Properties predicted by machine learning for known or invented materials.

At the ML-HSE06 level, monoclinic ZrNd2K2Se6 (C2/m) (remark: 4f levels left out) shows a predicted energy band gap of 2.25 eV. At the ML-HSE06 level, tetragonal InSc2Sr3KAs2O5 (I-4m2) shows a predicted energy band gap of 1.93 eV. At the ML-r2SCAN level, amorphous As79Ga16Zn5 oxide (remark: a learned potential made the glass) shows a static k value of 8.4. At the ML-r2SCAN level, monoclinic GeIr2O7 (C2/c) shows a predicted energy band gap of 0.00 eV. According to ML-DD-r2SCANH with spin-orbit coupling, monoclinic Co6SnP2H18Br4 (P21/c) has a predicted energy band gap of 2.58 eV. According to ML-r2SCAN, C10H12MnO4P (P-1) has an electron band mass of 9.5 m_0. According to ML-r2SCAN, Si28.6P2.7Al2O66.8 glass (remark: a learned potential made the glass) has a static k value of 3.93. According to ML-r2SCAN+rVV10 with HSE06 band edges, monolayer α-In2Se3 (tetrahedral In down) on Mg(0001) (remark: this method failed a lab check) has a Φ_Bn of 0.07 eV.